MgCaCl4 in No. 166 / ML-HSE06+D3 / estimated Eg: 6.71 eV
PbSn3S4 in No. 6, vacancy on the lead sublattice, at the chemical potential limit most favorable to the defect / ML-r2SCAN+rVV10 with HSE06 band edges (remark: further charges may be stable) / formation energy (EF = Eg/2): 0.38 eV
Al0.8125Ga0.1875As0.8125Sb0.1875/ZnS0.0625Se0.9375 on In0.375Al0.625As(001) / ML-HSE06+SOC (remark: this method failed a lab check) / valence-band edge of Al0.8125Ga0.1875As0.8125Sb0.1875 above that of ZnS0.0625Se0.9375: 0.72 eV
a-HfYSrAlOxNy (Hf:Y:Sr:Al = 47:26:14:13, O:N = 83:17) / ML-r2SCAN with HSE06's shift (remark: a learned potential made the glass; this method failed a lab check) / estimated E_Tauc: 4.07 eV
Co2Si3O9 in No. 176, vacancy on the oxygen sublattice / ML-r2SCAN with HSE06 band edges (remark: further charges may be stable) / charge-state transition level (0/-) referenced to the VBM: 3.50 eV
(010) Y2Ge2O7 surface in No. 36, from the bulk band edges / ML-HSE / VBM depth below vacuum: 8.25 eV
Sr3Pb2Be4Ti4O17 in C2 / ML-r²SCAN / electron effective mass: 1.85 mₑ
β-Ga2O3–β-Al0.25In0.5Ga1.25O3 heterointerface, coherently strained to (001)-oriented β-In0.25Ga1.75O3 / an ML model of a dielectric-dependent hybrid+SOC (remark: this method failed a lab check) / valence-band edge of β-Ga2O3 above that of β-Al0.25In0.5Ga1.25O3: -0.10 eV
double-layer ScPS4 / ML-r2SCAN+rVV10 (remark: this method failed a lab check) / work of separation: 0.229 J/m²
InNi2Si2 in I4/mmm, neutral Ni vacancy, Ni-rich / ML-r²SCAN / formation enthalpy: 1.39 eV
rutile-structured SiO2(100) with a Mg(0001) overlayer / ML-r2SCAN+rVV10 (remark: this method failed a lab check) / work of separation: 0.23 J/m²
TiZrSi2O8 in No. 119, T/K = 300 / ML-r²SCAN / κL (isotopically pure): 12.0 W/mK
Dy2CoSi2 in C2/m, (111) surface / ML-r²SCAN / E_vac − EF: 3.11 eV
Ni(100)/1L BiOBr / ML-r2SCAN+rVV10 / rigid work of separation: 0.70 J/m²
a-Si0.15Sb0.19Se0.66 / an ML model of a learned potential / density (d): 4.20 g/cm³
Ga8Al7BiSb16 in No. 121 / ML-HSE / estimated Eg: 0.30 eV
(211) LaPdZn5 surface in No. 123 / ML-r2SCAN+rVV10 / E_surf: 1.16 J/m²
LaGaTeO6 in P42nm / ML-r2SCAN+rVV10 / electron effective mass: 0.44 mₑ
ScV3O9 in C2/c / ML-r2SCAN+U / shear modulus: 23.7 GPa
Fr2In3Si4O8 in No. 47 / ML-r²SCAN / shear modulus: 17.8 GPa
double-layer MnS / ML-r2SCAN+rVV10 (remark: this method failed a lab check) / work of separation: 0.381 J/m²
Mg4Au3Ga in No. 123 / ML-r²SCAN / bulk resistivity at room temperature: 8.1 μΩ-cm
P63/mmc SrAgP(10-12) on R-3m SmSI(0001) / ML-r2SCAN+rVV10 (remark: this method failed a lab check) / work of separation: 0.37 J/m²
double-layer BaSeO3(H2O) / ML-r2SCAN+rVV10 (remark: this method failed a lab check) / work of separation: 0.333 J/m²